Estimated by a model fitted to DFT

Al2O3 (space group R-3c), Cu interstitial carrying total charge 0, corundum by surrogate HSE06 -> migration enthalpy 1.45 eV
silicon, C_Si-V_Si pair, q = -2 by estimated r2SCAN -> migration barrier 2.42 eV
zinc-blende ZnSe (space group F-43m), substitutional Cd on the Zn sublattice paired with a Ge atom occupying a Zn site by estimated HSE06 -> reaction energy gain for Cd_Zn(0) + Ge_Zn(+2) → Cd_Zn–Ge_Zn(+2) 0.13 eV
diamond-cubic Ge (space group Fd-3m), S on Ge's site next to interstitial Be by estimated HSE06 -> pair binding energy (S_Ge(0) + Be_i(+2) → S_Ge–Be_i(+2)) 1.36 eV
4H-SiC (space group P63mc), Cl replacing a Si atom next to Pd substituting for Si by surrogate HSE06 -> binding energy (Fermi level at the conduction band's bottom) 0.24 eV
quartz-type GeO2, substitutional Y on the Ge site and substitutional S on the O site on neighbouring sites by ML-predicted HSE06 (remark: shallow levels aren't counted) -> +1/0 charge-state transition energy above the VBM 2.47 eV
polar orthorhombic HfO2, nearest-neighbor pair of tantalum in place of one hafnium atom and manganese replacing a hafnium atom by ML-estimated HSE06 (remark: shallow levels aren't counted) -> ε(-6/-7) − E_V 5.91 eV
hexagonal La2O3 (space group P-3m1), Na at a La site next to substitutional Te on the O sublattice by ML-estimated HSE06 (remark: shallow levels aren't counted) -> transition level for 0/-2 relative to the VBM 2.34 eV
ZrSiO4, In atom at an interstitial site carrying total charge +3, zircon-type by estimated r2SCAN -> diffusion barrier 0.36 eV
Y2O3 (space group Ia-3), W substituting Y and migrating via a Y vacancy, q = -2, bixbyite by estimated HSE06 -> migration barrier 3.2 eV
rock-salt MgO, Ge_Mg-V_Mg pair by ML-HSE06 -> binding energy (positive if they attract) (Ge_Mg(+2) + v_Mg(0) → Ge_Mg–v_Mg(+2)) 0.73 eV
α-quartz SiO2 (space group P3221), vacancy of Si next to interstitial Na by ML-estimated HSE06 (remark: shallow levels aren't counted) -> position of the 0/-1 level above the VBM 2.73 eV